Surrogate-model predictions

crystal; theory; remark; result
film of TiSi2(010) (Cmcm) on KLaO2(10-14); estimated r2SCAN+rVV10; this method failed a lab check: work of separation; ideal work of separation (W_sep) 0.96 J m-2
TaN-ended TaN(11−21) (ε-TaN type)–Ga(010) interface; estimated r2SCAN+rVV10; this method has passed no lab check, and failed one on pairs that react; separation work 2.3 J m-2
film of Zn(0001) on Ge2Sb2Te5(0001); estimated r2SCAN+rVV10; this method failed a lab check: work of separation; ideal work of separation (W_sep) 0.5 J m-2
film of BaZnOS(001) on Dy2O2Te(101); estimated r2SCAN+rVV10; -; ideal work of separation (W_sep) 0.81 J m-2
film of LuMg(110) on YbHg(111); estimated r2SCAN+rVV10; -; ideal work of separation (W_sep) 2.05 J m-2
film of TiTc(100) on PtS(001); estimated r2SCAN+rVV10; this method failed a lab check: work of separation; ideal work of separation (W_sep) 3.97 J m-2
Pnma PtGe(001) on R-3c InF3(01-12); estimated r2SCAN+rVV10; this method failed a lab check: work of separation; ideal work of separation (W_sep) 0.69 J m-2
P63/mmc Ti2GaN(0001) on P-3m1 PtTe2(0001); estimated r2SCAN+rVV10; -; ideal work of separation (W_sep) 2.44 J m-2
film of Pt(100) on AgAlSe2(103); estimated r2SCAN+rVV10; this method failed a lab check: work of separation; ideal work of separation (W_sep) 2.34 J m-2
film of ZnV2O6(001) on BeAl2O4(100); estimated r2SCAN+rVV10; -; ideal work of separation (W_sep) 2.34 J m-2
Mo-ended A15-structured Mo3Si(001)–Ni(001) interface; estimated r2SCAN+rVV10; this method has passed no lab check, and failed one on pairs that react; separation work 4.14 J m-2
film of Ti2AlN(10-10) on MoP2(010); estimated r2SCAN+rVV10; -; ideal work of separation (W_sep) 1.85 J m-2